These calculated values have been blurred a little, so none is exact

Task: estimate the approximate HSE06 result for one N atom in an interstitial position directly beside one Sc atom in place of a host Ga atom in wurtzite GaN (space group P63mc).
Answer: pair binding energy for a Fermi level at mid-gap 0.53 eV

Q: What does approximate HSE06 give for a nearest-neighbor pair of Si replacing a N atom and Hf at a Si site in β-Si3N4 (space group P63/m)?
A: The association energy for Hf_Si(0) + Si_N(-1) → Hf_Si–Si_N(-1) is -0.09 eV.

Q: What does approximate HSE06 give for an extra, interstitial H atom beside a missing C atom in 3C-SiC (remark: the atom fills the vacancy)?
A: The binding energy evaluated at the valence band's top is 0.57 eV.

Q: What does approximate HSE06 give for a nearest-neighbor pair of an As vacancy and In in place of one Ga atom in zinc-blende GaAs (space group F-43m) (remark: v_As can rearrange into a lower defect)?
A: The binding energy of the pair in charge state -1 is 0.21 eV.

Q: What does approximate HSE06 give for gallium substituting for hafnium next to substitutional tantalum on the hafnium sublattice in HfZrO4 (space group Pc) (an ordered alloy)?
A: The binding energy (attraction positive) for Ga_Hf(-1) + Ta_Hf(0) → Ga_Hf–Ta_Hf(-1) is -0.17 eV.

Task: estimate the approximate HSE06 result for a nearest-neighbor pair of an O atom at an interstitial site and substitutional Hf on the Y sublattice in bixbyite Y2O3.
Answer: binding energy for Hf_Y(+1) + O_i(0) → Hf_Y–O_i(+1) -0.01 eV

Task: estimate the approximate HSE06 result for the Al_Ge-F_O complex in hexagonal GeO2.
Answer: binding energy with the Fermi level at mid-gap 1.39 eV

Q: What does approximate HSE06 give for F on O's site next to Li on Zn's site in InGaZnO4 (space group P2/m) (an ordered alloy)?
A: The neutral complex dissociation energy is 3.24 eV.

Q: What does approximate HSE06 give for a nearest-neighbor pair of an extra, interstitial nitrogen atom and substitutional fluorine on the oxygen sublattice in monoclinic HfO2 (space group P21/c) (remark: F_O–N_i can rearrange into a lower defect; N_i can rearrange into a lower defect)?
A: The fixed-charge binding energy for F_O(+1) + N_i(-1) → F_O–N_i(0) is 0.51 eV.

Q: What does approximate HSE06 give for a nearest-neighbor pair of an oxygen interstitial and a silicon vacancy in SiGe, ordered as zinc blende (the real alloy is random) (remark: v_Si–O_i(-2) can rearrange into a lower defect)?
A: The reaction energy gain for v_Si(-2) + O_i(0) → v_Si–O_i(-2) is 1.2 eV.

Task: estimate the approximate HSE06 result for an interstitial H atom immediately neighbouring a vacant Ca site in fluorite CaF2 (remark: v_Ca–H_i(-3) may not be converged).
Answer: fixed-charge binding energy for v_Ca(-2) + H_i(-1) → v_Ca–H_i(-3) -1.11 eV

Q: What does approximate HSE06 give for the F_O-Mg_Al pair in rhombohedral perovskite LaAlO3?
A: The binding energy (positive if they attract) (F_O(+1) + Mg_Al(+1) → F_O–Mg_Al(+2)) is 0.16 eV.

Task: estimate the approximate HSE06 result for a vacancy left by a missing O atom and a single Al atom replacing Zr side by side in monoclinic ZrO2.
Answer: energy lowering upon pairing, Al_Zr(-1) + v_O(0) → Al_Zr–v_O(-1) -0.02 eV

Q: What does approximate HSE06 give for a nearest-neighbor pair of a Zr_Al substitution and O on the N site in wurtzite AlN?
A: The binding energy (positive if they attract) (between neutral defects) is 1.54 eV.

Task: estimate the approximate HSE06 result for a vacant Si site paired with P at a site normally held by Si at nearest-neighbour distance in silicon.
Answer: binding energy (positive if they attract) (between neutral defects) 1.74 eV

Q: What does approximate HSE06 give for the nearest-neighbour configuration of N substituting for Se and the H interstitial in 2H-WSe2 (space group P63/mmc)?
A: The energy gain upon N_Se(-1) + H_i(+1) → N_Se–H_i(0) is 1.98 eV.

Task: estimate the approximate HSE06 result for a complex of substitutional Mg on the Cu sublattice and a H interstitial in cuprite Cu2O (remark: the host may rearrange around Mg_Cu–H_i(+1)).
Answer: binding energy when E_F lies at the valence band's top -0.03 eV

Task: estimate the approximate HSE06 result for the nearest-neighbour pair of the Bi_Ge substitutional defect and Bi at a site normally held by Ge in germanium.
Answer: binding energy in the neutral charge state 0.18 eV

Q: What does approximate HSE06 give for the B_Si-C_N complex in Si2N2O (space group Cmc21) (remark: B_Si–C_N can rearrange into a lower defect)?
A: The binding energy (positive if they attract) (B_Si(-1) + C_N(0) → B_Si–C_N(-1)) is 0.4 eV.

Q: What does approximate HSE06 give for C on Al's site next to C on O's site in α-Al2O3 (remark: C_Al–C_O(+5) may not be converged; the host may rearrange around C_Al–C_O(+5); C_O(+4) may not be converged; a level of C_Al–C_O may be missing)?
A: The binding energy (positive if they attract) (C_Al(+1) + C_O(+4) → C_Al–C_O(+5)) is 2.22 eV.

Q: What does approximate HSE06 give for C on the O sublattice directly beside S substituting for O in beta-Ga2O3 (space group C2/m) (remark: C_O–S_O(+6) may not be converged; the host may rearrange around C_O–S_O(+6))?
A: The complex binding energy for total charge +6 is -1.08 eV.

Task: estimate the approximate HSE06 result for a missing phosphorus atom beside the gallium vacancy in zinc-blende GaP (space group F-43m) (remark: v_Ga can rearrange into a lower defect; v_P can rearrange into a lower defect).
Answer: defect-pair binding energy for v_Ga(0) + v_P(+1) → v_Ga–v_P(+1) 2.43 eV

Q: What does approximate HSE06 give for Al on Ti's site next to Mg on Ti's site in rutile TiO2 (remark: sensitive to the host's soft mode)?
A: The binding energy associated with Al_Ti(-1) + Mg_Ti(-2) → Al_Ti–Mg_Ti(-3) is 0.09 eV.

Task: estimate the approximate HSE06 result for substitutional P on the S sublattice beside a C atom occupying a S site in 2H-MoS2 (space group P63/mmc).
Answer: binding energy (positive if they attract) (Fermi level at the valence band's top) 0.94 eV